Estimates, from a fitted model

compound | ML-estimated Debye temperature [kelvins]
Y3Mg6Ni27Ru2 | 401
Ga6Lu2Mn | 295
Co0.35Ta0.65 | 294
K6Sb4S9 [P1] | 179
orthorhombic BaAsRh [Pnma] | 213
monoclinic Y5FeCoO10 [P21/c] | 486
TmMgGa4 | 308
SrAl0.86Ga0.14Ge | 270
Cs3Ga2Te2Br3Cl2 | 128
Ba2Fe2Ni(SeO)2 | 237
Yb1.86Co21Br5.9H0.1 | 269
Mg4Au7As6 | 190
Cs2TaAgSe4 | 116
MgCoSbF | 337
cubic TiNbVW [Im-3m] | 318
IrCu7 | 319
Er3Fe2Si3 | 356
VSiH2O5 | 591
Ga0.4In0.6P | 343
HfTaTiN | 350
Sr2CuTe0.85S0.15O6 | 386
EuVGa3 | 294
Ba0.89S0.5Ir3.5P12 | 411
Ba4ScSn3O12 | 491